Q: What does ML-r2SCAN meta-GGA give for intermetallic Co₂HfNd (space group Fm-3m)?
A: The vibrational Helmholtz energy A_vib at 50 K is 25.1 meV/atom.

Q: What does ML-r2SCAN+rVV10 shifted to the HSE06 gap give for Cs₂CeS₂Cl₂ (space group I4/mmm)?
A: The n (E ∥ c, λ = 589 nm) is 2.30.